The ML-estimated high-frequency relative permittivity of CuGeF4 is 3.28.
NiRbCs2Br2Cl3 datasheet
ML-estimated P-wave velocity (typ.): 2.7 km s⁻¹
The room-temperature ML-estimated static dielectric constant of S6Br2O11 is 5.7.
The ML-estimated static relative permittivity characteristic of WMoBiLiO8 is 22.5.